Predictions of a model fitted to DFT for materials that may not exist.

[ML-r2SCAN shifted to the HSE06 gap] ordered Sc0.5Ga0.5N in No. 10: onset of direct absorption at 10 per μm = 3.9 eV
[ML-r2SCAN+rVV10 shifted to the HSE06 gap] F1 Hf1 K1 S2 in No. 11: onset of direct absorption at 10 per μm = 3.5 eV
[ML-r2SCAN+rVV10 shifted to the HSE06 gap] Cl8 H2 K1 Nb1 in No. 2: onset of direct absorption at 10 per μm = 3.6 eV
[ML-r2SCAN+rVV10 shifted to the HSE06 gap] Hg1 Li1 Rb1 S2 in No. 119: onset of direct absorption at 10 per μm = 3.1 eV